Estimates for ideal, clean interfaces

{"formula": "Nb₅Se₄ (100) (I4/m)/Pt (100) (Fm3̄m)", "xc": "ML-r2SCAN+rVV10", "work of separation [J/m²]": 2.38}
{"formula": "NbP (101) (I4₁md)/ThCu₂P₂ (101̄1) (P3̄m1)", "xc": "ML-r2SCAN+rVV10", "remark": "this method failed a lab check: work of separation", "work of separation [J/m²]": 1.61}
{"formula": "Zr₃Te (100) (I4̄)/SnF₄ (001) (I4/mmm)", "xc": "ML-r2SCAN+rVV10", "remark": "this method failed a lab check: work of separation", "work of separation [J/m²]": 3.87}
{"formula": "Ni₃Se₂ (101̄1) (R32)/SrMg₂As₂ (101̄1) (P3̄m1)", "xc": "ML-r2SCAN+rVV10", "remark": "this method failed a lab check: work of separation", "work of separation [J/m²]": 0.8}
{"formula": "R-3m MoB2(10-14) on P63/mmc Cd(0001)", "xc": "ML-r2SCAN+rVV10", "work of separation [J/m²]": 1.78}
{"formula": "Fm-3m Al(100) on Fd-3m SrPd2(100)", "xc": "ML-r2SCAN+rVV10", "work of separation [J/m²]": 3.16}
{"formula": "V (110) (Im3̄m)/InGaSb₂ (100) (P4̄m2) [zincblende (110)]", "xc": "ML-r2SCAN+rVV10", "remark": "this method failed a lab check: work of separation", "work of separation [J/m²]": 2.41}
{"formula": "P63/mmc MnSb(10-10) on Fm-3m ThSe(100)", "xc": "ML-r2SCAN+rVV10", "work of separation [J/m²]": 1.4}